Estimates from a network trained on simulations for possibly hypothetical materials

Calculations on a-AlSiHfON (28.7 at.% Al, 10.5 at.% Si, 3 at.% Hf, 33.5 at.% O and 24.3 at.% N) with ML-DFT (r2SCAN) (remark: a learned potential made the glass) yield a dielectric constant κ (static) of 9.7.
Calculations on amorphous Y57La43 oxide with ML-DFT (r2SCAN) (remark: a learned potential made the glass) yield a dielectric constant κ (static) of 21.6.
With ML-DFT (r2SCAN), we obtain for amorphous boron magnesium silicon phosphorus oxide (Mg/(B+Mg+Si+P) = 0.3, Si/(B+Mg+Si+P) = 0.15, P/(B+Mg+Si+P) = 0.07) (remark: a learned potential made the glass) a dielectric constant κ (static) of 5.40.
Calculations on amorphous lanthanum silicon tantalum oxide (Si/(La+Si+Ta) = 0.09, Ta/(La+Si+Ta) = 0.06) with ML-DFT (r2SCAN) (remark: a learned potential made the glass) yield a dielectric constant κ (static) of 24.6.